These notes report only estimates from a machine-learned model of what the named methods would give, not calculations or measurements. Some random noise has been added.

In the case of the C₄₉-TiSi₂ (C49)/SiGe (100) heterointerface hosting an extra Ni atom between lattice sites (remark: an idealized interface), the interfacial segregation energy (energy at the preferred interface site, taking the semiconductor interior as zero) from ML-estimated DFT-r2SCAN is about -1.8 eV.
[ML-estimated DFT-r2SCAN] The segregation energy (best interface site versus semiconductor bulk, negative values favour pile-up) for Al on a host lattice site at the interface of PtGe on Si (111) (remark: an idealized interface) is -1.14 eV.
What does ML-estimated DFT-r2SCAN give for the segregation energy (negative when the best interface site is more stable than a site inside the semiconductor) of C at a site normally held by Si at the interface between TiB and Si (100) (remark: an idealized interface)? -1.1 eV.
ML-estimated DFT-r2SCAN dopant segregation energy for interstitial Mo at the plane of contact between Mg and Si (110) (remark: an idealized interface): about -1.8 eV.
ML-estimated DFT-r2SCAN predicts the energy of segregation (dopant at the optimal interface site minus dopant in the semiconductor) for the VH₂/Si (100) heterointerface hosting C on the Si sublattice (remark: an idealized interface) to be -0.9 eV.
If you need the interface segregation energy (referenced to the dopant inside the semiconductor, negative if the best interface site attracts it) for an interstitial H atom at the buried interface of MoSi₂ (MoSi2 type)-covered Ge (100) (remark: an idealized interface), ML-estimated DFT-r2SCAN gives -1.1 eV.
Within ML-estimated DFT-r2SCAN, the bulk-to-interface transfer energy (dopant energy at the best interface site minus that in the semiconductor) for a single S atom replacing Si located at the Si (100)/Al₀.₆Ti₀.₄O₁.₇ boundary (remark: an idealized interface; a learned potential made the glass) comes to -1.3 eV.
The predicted segregation energy (final minus initial energy as the dopant leaves the semiconductor interior for the best interface site) for one Cr atom in an interstitial position at the interface of ZrGe (FeB type) on Ge (110) (remark: an idealized interface), using ML-estimated DFT-r2SCAN, is -3.54 eV.
For the segregation energy (energy change on moving the dopant from inside the semiconductor to its most stable interface site) for an interface between La₀.₆Al₀.₄O₁.₅ and Ge (100) containing substitutional P on the Ge site (remark: an idealized interface; a learned potential made the glass), the ML-estimated DFT-r2SCAN value is -1.7 eV.
Estimated segregation energy (minimum dopant energy over interface sites minus its energy within the semiconductor) for one Al atom in an interstitial position at the SiGe (100) face beneath a layer of Ta₅Si₃ (relaxed from COD 1528331) (remark: an idealized interface) (ML-estimated DFT-r2SCAN): -3.23 eV.
In the case of the As-on-Si substitution sitting between the Cu film and the SiGe (110) surface (remark: an idealized interface), the minimum segregation energy (interface minus semiconductor interior, at the most favourable site) from ML-estimated DFT-r2SCAN is about -0.40 eV.
The dopant segregation energy (positive if the dopant prefers the semiconductor interior to every interface site) for S at an interstitial site at the interface of Si (110) with an overlayer of Y₂Au (remark: an idealized interface), according to ML-estimated DFT-r2SCAN, is about -3.8 eV.
The ML-estimated DFT-r2SCAN result for the segregation energy per atom (most stable interface position minus a position inside the semiconductor) of an extra F atom between lattice sites at the interface of Si (111) with an overlayer of Mg (hcp) (remark: an idealized interface) is -3.4 eV.
We consider an extra B atom between lattice sites at the plane of contact between Sn (white tin) and Si (110) (remark: an idealized interface), for which the ML-estimated DFT-r2SCAN interface segregation energy (referenced to the dopant inside the semiconductor, negative if the best interface site attracts it) is -2.5 eV.
In ML-estimated DFT-r2SCAN, the bulk-to-interface segregation energy associated with one Zn atom in place of a host Si atom at the interface that Si (111) forms with Cu (fcc) (remark: an idealized interface) is -1.73 eV.
